Estimates, from a fitted model

Columns: ML-estimated resistivity [μΩ cm]; ML-estimated Debye temperature [kelvin]
EuCo4, 58 280
Te(FeSb3)4, 144 290
TlRh2S2 (space group I4/mmm), 164 210
GdAlAu4, 42.3 180
NdGe2Ga4Au, 60 250
La0.67Ba1.33NiO4, 132 340
OsSn intermetallic, 107 260
iron nickel oxide (FeNi2O4), 195 450
lanthanum cobalt carbide (La11Co3C18), 154 330
YMn6P6, 192 530
tantalum rhodium oxide (Ta4Rh2O), 215 260
HfRh2 intermetallic, 84 300
Co2C0.9Si0.1, 67 490
InFe2B2, 137 480
cerium vanadium arsenide (CeVAs3), 173 280
zirconium niobium oxide (ZrNb2O), 58 340